Machine-learning estimates for possibly hypothetical materials:

We ran ML-PBEsol+U on Ti₂Bi₂Sb₂O₉ (Pm) and found that its low-frequency dielectric constant is 31.
We ran ML-r2SCANh on nickel stannate (R3̄) and found that its low-frequency dielectric constant is 10.
We ran ML-r2SCAN meta-GGA on YBi₂O₄Cl (P4/mmm) and found that its low-frequency dielectric constant is 24.
When RbTaB₂O₆ (P3₁) is calculated with ML-r2SCAN meta-GGA, the low-frequency dielectric constant is 10.
When MgBiSe2Cl (P21/m) is calculated with ML-HSE06+D3, the low-frequency dielectric constant is 22.
We ran ML-r2SCAN meta-GGA on LaSb₃O₉ (Cmcm) and found that its low-frequency dielectric constant is 14.
We ran ML-r2SCAN and r2SCAN+rVV10 on C₁₀F₂₄BrN₂KO₅ (C2) and found that its low-frequency dielectric constant is 3.6.
We ran ML-r2SCAN meta-GGA on Na2NiScO4 (P-1) and found that its low-frequency dielectric constant is 14.
We ran ML-r2SCAN meta-GGA on TeS₃O₉ (P3m1) and found that its low-frequency dielectric constant is 11.
We ran ML-PBE0 on BaEu2O4 (Pnma) and found that its low-frequency dielectric constant is 20.
When indium(III) fluoride (C2) is calculated with ML-r2SCAN meta-GGA, the low-frequency dielectric constant is 6.0.
When Na₃V₃O₈ (P3̄) is calculated with ML-r2SCAN+U and HSE06, the low-frequency dielectric constant is 11.